formula; space group; theory; remark; highest-frequency Γ mode without LO–TO splitting [1/cm]
MoO(As₂O₇); C2/m; ML-r2SCAN+rVV10; without LO-TO splitting; 1080
Sr3Ta2O8; R-3m; ML-r2SCANh; without LO-TO splitting; 894
NaZnAsO₄; P6₃; ML-r2SCAN; without LO-TO splitting; 893
B₁₂ZrO₂₀; P4̄2₁m; ML-r2SCANh; without LO-TO splitting; 1472
HgCl₂; R3̄m; ML-r2SCAN+rVV10; without LO-TO splitting; 240
Nb2Mo2O11; P-1; ML-HSEsol; without LO-TO splitting; 1045
Sr3YbRuO8; P21/c; ML-r2SCAN; without LO-TO splitting; 730
GdTl3Te2Mo2O15; Cm; ML-r2SCAN; without LO-TO splitting; 900
Li₂Ag₄Te₃; P3̄m1; ML-HSE06; without LO-TO splitting; 276
CaSc₂O₄; Cmcm; ML-PBE0; without LO-TO splitting; 677
LaAgTe₂; P2/m; ML-r2SCAN+rVV10; without LO-TO splitting; 150
Al₁₅WO₂₄; R32; ML-r2SCAN; without LO-TO splitting; 864
BiMg7AlTe7; R3m; ML-r2SCAN; without LO-TO splitting; 323
Rb2IrCl2F4; P1; ML-r2SCAN; without LO-TO splitting; 568
SrAl2O(BO3)2; R-3c; ML-r2SCAN; without LO-TO splitting; 1336
NiP2S6; Fdd2; ML-r2SCAN+rVV10; without LO-TO splitting; 628
AlSiSe; R-3m; ML-r2SCAN; without LO-TO splitting; 499
CuMn2(PO4)2; P-1; ML-HSE06; without LO-TO splitting; 1127
Li₄Ca₃Si₂P₆; C2/m; ML-r2SCAN; without LO-TO splitting; 527
KBSb; P6₃/mmc; ML-r2SCAN+rVV10; without LO-TO splitting; 980
Nb₄ZnNiGePd; Pm; ML-r2SCAN; without LO-TO splitting; 284
ScRuNOF₆; Cm; ML-r2SCAN; without LO-TO splitting; 2269
CdIn₂(CN)₄; C2/c; ML-r2SCAN; without LO-TO splitting; 2227
Lu₃CuO₆; P1̄; ML-HSE06; without LO-TO splitting; 663
Mg₄TaNb₇O₂₄; P1̄; ML-r2SCAN; without LO-TO splitting; 906
Li₃NdTi₂Nb₂O₁₂; Pn3̄; ML-HSE06; without LO-TO splitting; 870
Ba₃Fe₄Co₆Sn₁₃Pb₂; Pm3̄n; ML-r2SCAN; without LO-TO splitting; 239
C10H8NiN6O4S2; P-1; ML-r2SCAN+rVV10; without LO-TO splitting; 3388
CaZnSi₂As₄; I4̄; ML-r2SCAN; without LO-TO splitting; 396
Cs₂MgNbSe₄; Fddd; ML-r2SCAN+rVV10; without LO-TO splitting; 364
Cs₂Pb(TeO₃)₂; R3̄m; ML-r2SCAN; without LO-TO splitting; 763
Sr₃WO₆; C2/m; ML-r2SCAN; without LO-TO splitting; 808